Calculated results with some random noise added

Task: estimate the approximate HSE06 result for a complex of a Sn atom occupying an In lattice site and interstitial O in ZnGaInO₄ (P2/m) (an ordered alloy).
Answer: transition level above valence band (+2/+1) 0.05 eV

Task: estimate the approximate HSE06 result for a complex of an O-site vacancy and an interstitial H atom in m-HfO₂ (remark: the atom fills the vacancy).
Answer: transition level above valence band (+3/+1) 2.08 eV

Q: What does approximate HSE06 give for a Mg-site vacancy in MgO (Fm3̄m)?
A: The transition level above valence band (+1/0) is -0.29 eV.

Task: estimate the approximate HSE06 result for a complex of a C atom occupying an Al lattice site and a Ca atom occupying an Al lattice site in alpha-Al₂O₃.
Answer: transition level above valence band (+1/0) 1.3 eV